{"compound": "Bi2Se3 monolayer contacted by ZrSiS", "method": "ML-r2SCAN+rVV10 with HSE06 band edges", "remark": "this method failed a lab check", "electron Schottky barrier [eV]": -0.51}